Surrogate-model predictions

When interstitial C next to interstitial Co in diamond is calculated with ML-predicted HSE06, the neutral-state association energy is 3.86 eV.

We ran surrogate HSE06 on a nearest-neighbor pair of a P atom occupying an O site and a Ga_Al substitution in α-Al2O3 and found that its binding energy (positive if they attract) (Fermi level at mid-gap) is 0.56 eV.

We ran estimated HSE06 on Hf substituting for In in the first coordination shell of Y occupying one In site in bixbyite In2O3 [Ia-3] and found that its binding energy in the neutral charge state is 0.07 eV.

When a complex of S in place of one Si atom and Sc in place of one Si atom in SiGe, ordered as zinc blende (the real alloy is random) is calculated with surrogate HSE06, the binding energy (positive if they attract) (S_Si(0) + Sc_Si(-1) → S_Si–Sc_Si(-1)) is 0.28 eV.